formula & space group & theory & real part of the dielectric constant at a wavelength of 633 nm \\
\hline
SrNiPdSnFe & P4/nmm & ML-DFT-r2SCAN & -4.9 \\
MgSc₄Ir₅ & P4/mmm & ML-DFT-r2SCAN & -9.9 \\
Ag2MgGa & R-3m & ML-DFT-r2SCAN & -9.4 \\
Hf₄Ga₃FeGe₃S₁₁ & Pnc2 & ML-DFT-r2SCAN & 9.7 \\
Sc4Pd3Zr & P4/mmm & ML-DFT-r2SCAN & -6.6 \\
MgAl4Ni4Sb3 & F-43m & ML-DFT-r2SCAN & 10.6 \\
Li3Cd3Ni4Pd & Cmcm & ML-DFT-r2SCAN & -7.0 \\
Ni₅In & P6/mmm & ML-DFT-r2SCAN & -9.9 \\
CoRuGa₂Si & P4/mmm & ML-DFT-r2SCAN & 2.5 \\
ZrNiAlGa & F4̄3m & ML-DFT-r2SCAN & 7.2 \\
Ga₂₅Fe₅Ir₁₂Pt₈ & Imm2 & ML-DFT-r2SCAN & 1.6 \\
Ca₅Y₅Hf₈ & C2/m & ML-DFT-r2SCAN & -3.4 \\
La₂Y₂Al₃Sn₃Pd₁₂ & P4̄m2 & ML-DFT-r2SCAN & -3.0 \\
Y₅SeO₄ & Fmm2 & ML-DFT-r2SCAN & -5.5 \\
BaZn2Ga5 & Immm & ML-DFT-r2SCAN & -15.5 \\
Pt₆In₂P & P6̄2m & ML-DFT-r2SCAN & 1.2 \\